compound; symmetry; method; result
Ba5Ca3In2Au4; P4/mbm; ML-r2SCAN meta-GGA; reflectance (633 nm) 60 %
Ti7FeC6N2; Fm-3m; ML-r2SCAN meta-GGA; size of the spin polarisation at Fermi level 1 %
rhombohedral InAgTeS4; R3; ML-r2SCAN meta-GGA; hole density of states mass 3.9 m_e
orthorhombic Zn2BaSe3; Pmn21; ML-r²SCAN+rVV10; elastic constant (C13) 31 GPa